Estimates for ideal, clean interfaces

When Pm-3m HoTl(111) on P42/mnm RuO2(100) is calculated with surrogate r2SCAN+rVV10, the work of separation is 4.8 J/m².
When a monoclinic magnesium tungstate (010)/indium monoselenide (0001) (P6₃/mmc) junction is calculated with surrogate r2SCAN+rVV10, the work of separation is 0.25 J/m².